Estimates for ideal, clean interfaces

- ZrIr3(100)/cubic ZnS(100) stack: ML-predicted r2SCAN+rVV10 (remark: this method failed a lab check: work of separation) work of separation 2.9 J/m²
- Ti(0001) on Pd-ended PdCoO2(0001) (delafossite structure): ML-predicted r2SCAN+rVV10 (remark: this method has passed no lab check, and failed one on pairs that react) work of separation 6.63 J/m²
- KMgH3(100)/CaS(100) stack: ML-predicted r2SCAN+rVV10 work of separation 0.36 J/m²
- ScNi2(100)/CaZn2P2(0001) stack: ML-predicted r2SCAN+rVV10 (remark: this method failed a lab check: work of separation) work of separation 2.76 J/m²
- NiTe2(0001)/YNiBi(100) stack: ML-predicted r2SCAN+rVV10 (remark: this method failed a lab check: work of separation) work of separation 1.26 J/m²
- R32 Ni3Se2(11-20) on Fm-3m ZrO2(110): ML-predicted r2SCAN+rVV10 (remark: this method failed a lab check: work of separation) work of separation 1.77 J/m²
- TaIr3(111)/Sr3P2O8(0001) stack: ML-predicted r2SCAN+rVV10 (remark: this method failed a lab check: work of separation) work of separation 0.98 J/m²
- Ru(0001)/ZnSb(001) stack: ML-predicted r2SCAN+rVV10 (remark: this method failed a lab check: work of separation) work of separation 2.49 J/m²
- ZrB2(0001)/Li3Sb(100) stack: ML-predicted r2SCAN+rVV10 (remark: this method failed a lab check: work of separation) work of separation 1.8 J/m²
- Ti(0001)/CoSi(110): ML-predicted r2SCAN+rVV10 (remark: this method has passed no lab check, and failed one on pairs that react) work of separation 4.25 J/m²
- P4/mmm CuAu(110) on C2/m TaSb2(001): ML-predicted r2SCAN+rVV10 work of separation 2.77 J/m²
- K(110) on Al2O3(11−20) (corundum structure): ML-predicted r2SCAN+rVV10 (remark: this method failed a lab check: a work of adhesion's change between two substrates) work of separation 0.72 J/m²
- TiO(001)/CuAl2(110) stack: ML-predicted r2SCAN+rVV10 work of separation 1.95 J/m²
- Pt3Si(11-1)/YbSi2(10-11) stack: ML-predicted r2SCAN+rVV10 work of separation 3.19 J/m²
- P63/mmc Ta3AlC2(0001) on R-3m Ba3P2O8(0001): ML-predicted r2SCAN+rVV10 (remark: this method failed a lab check: work of separation) work of separation 0.37 J/m²
- Pd(111)/Ga(001) stack: ML-predicted r2SCAN+rVV10 work of separation 3.41 J/m²
- YB4(100)/Ba2PCl(0001) stack: ML-predicted r2SCAN+rVV10 (remark: this method failed a lab check: work of separation) work of separation 0.6 J/m²
- TiSi2(010) (Fddd)/CoSi2(111) stack: ML-predicted r2SCAN+rVV10 work of separation 2.72 J/m²
- TaB(001)/MgPd(110) stack: ML-predicted r2SCAN+rVV10 work of separation 3.35 J/m²
- Ca3WO6(010)/NaCl(100) stack: ML-predicted r2SCAN+rVV10 work of separation 0.71 J/m²
- NdOBr(001)/Ag2ZnSnS4(001) stack: ML-predicted r2SCAN+rVV10 work of separation 0.36 J/m²
- Pbam Bi2Al4O9(010) on P-3m1 SrMg2Bi2(10-11): ML-predicted r2SCAN+rVV10 work of separation 0.69 J/m²
- K2PtCl4(001)/CaMoO4(101) stack: ML-predicted r2SCAN+rVV10 work of separation 0.48 J/m²
- Ti3AlC2(0001)/TlCl(100) stack: ML-predicted r2SCAN+rVV10 (remark: this method failed a lab check: work of separation) work of separation 1.04 J/m²
- MoGe2(001)/Ir(110) stack: ML-predicted r2SCAN+rVV10 work of separation 4.67 J/m²
- bcc W(100)/Pb(111) stack: ML-predicted r2SCAN+rVV10 work of separation 2.79 J/m²
- Mo(110)/CaTe(100) stack: ML-predicted r2SCAN+rVV10 (remark: this method failed a lab check: work of separation) work of separation 1.43 J/m²
- YRh2(110)/MgO(100) stack: ML-predicted r2SCAN+rVV10 (remark: this method failed a lab check: work of separation) work of separation 1.18 J/m²
- Nb5Se4(100)/Nb5N6(10-10) stack: ML-predicted r2SCAN+rVV10 work of separation 1.37 J/m²
- TaN(10-10) (P-62m)/HgIn(01-12) stack: ML-predicted r2SCAN+rVV10 work of separation 2.32 J/m²
- TiGe2(010)/Ti2InN(0001) stack: ML-predicted r2SCAN+rVV10 work of separation 3.71 J/m²
- I-42d CuGaTe2(110) on F-43m ScNiBi(110): ML-predicted r2SCAN+rVV10 work of separation 1.72 J/m²